La4MgRh (space group F-43m) by ML-r2SCAN (remark: without LO-TO splitting) => top zone-centre optical mode 170 1/cm
trigonal BaSr<sub>2</sub>O<sub>3</sub> (space group P-3m1), lanthanum atom occupying a strontium lattice site by ML-DD-RSH-CAM (remark: further charges may be stable) => transition level ε(+/0) measured from the VBM 5.56 eV
monoclinic Ca<sub>3</sub>SiO<sub>4</sub>F<sub>2</sub> (space group P2<sub>1</sub>/m) by ML-r2SCAN => static dielectric constant κ 10.1
Ca2Pd2Hf3 (space group C2/m) by ML-r2SCAN => intraband plasma frequency 2.54 eV
(11-20)-oriented rhombohedral AgPtO<sub>3</sub> surface (space group R-3) by ML-r2SCAN => surface energy γ 0.97 J/m2
tetragonal ordered Al<sub>2</sub>CSe<sub>0.5</sub>S<sub>0.5</sub> (space group I-4) by ML-r2SCAN and r2SCAN+rVV10 => static dielectric constant κ 10.0
Mg2TaPt9 (space group P4/mmm) by ML-r2SCAN => estimated band gap E<sub>g</sub> 0.00 eV
(0001)-oriented rhombohedral Zn<sub>3</sub>Al<sub>2</sub>S<sub>6</sub> surface (space group R3), from the bulk band edges by ML-r2SCAN+rVV10 => valence band maximum below the vacuum level 6.41 eV